Estimated by a model fitted to DFT

4H-SiC in P63mc, N on C's site next to Te on C's site
functional: ML-estimated HSE
remark: shallow levels aren't counted
trap level Et − Ev (0/+1): 3.01 eV

m-HfO2, oxygen–lutetium complex (O_{i}–Lu_{Hf})
functional: ML-estimated HSE
remark: shallow levels aren't counted
trap level Et − Ev (-3/-1): 2.7 eV

α-Al2O3 in R-3c, tantalum–phosphorus complex (Ta_{Al}–P_{O})
functional: estimated HSE
remark: shallow levels aren't counted
trap level Et − Ev (0/+1): 5.46 eV

monoclinic HfO4Zr in Pc, vacancy–sodium complex (V_{O}–Na_{Hf}), alloy in an ordered configuration
functional: ML-predicted HSE
remark: shallow levels aren't counted
trap level Et − Ev (-5/-3): 5.51 eV